Machine-learning estimates for materials that may not exist (not calculations)

According to ML-r2SCAN+D3, amorphous Te5Ge4Si60S31 (remark: a learned potential made the glass) has a predicted gap without tail states of 1.70 eV.